{"formula": "β-Ga₀.₅Al₁.₅O₃/β-Ga₂O₃ heterojunction, (010) orientation, at the in-plane lattice constant of β-Al₁.₅In₀.₅O₃", "xc": "an ML model of a dielectric-dependent hybrid+SOC", "remark": "this method failed a lab check", "hole barrier from the first layer into the second layer [eV]": -0.14}
{"formula": "La₀.₅Y₀.₅Al₀.₅In₀.₅O₃/KSb₀.₅Ta₀.₅O₃ heterojunction, (001) orientation, at the in-plane lattice constant of KTa₀.₇₅Sb₀.₂₅O₃", "xc": "an ML model of a dielectric-dependent hybrid+SOC", "remark": "this method failed a lab check", "hole barrier from the first layer into the second layer [eV]": 0.23}
{"formula": "β-Ga₀.₇₅Al₁.₂₅O₃/β-Ga₀.₅Al₁.₅O₃ heterojunction, (001) orientation, at the in-plane lattice constant of β-Al₀.₂₅In₀.₅Ga₁.₂₅O₃", "xc": "an ML model of a dielectric-dependent hybrid+SOC", "remark": "this method failed a lab check", "hole barrier from the first layer into the second layer [eV]": 0.11}
{"formula": "β-In0.25Ga1.75O3/β-AlIn0.25Ga0.75O3 on β-Ga2O3(001)", "xc": "an ML model of a dielectric-dependent hybrid+SOC", "remark": "this method failed a lab check", "hole barrier from the first layer into the second layer [eV]": 0.15}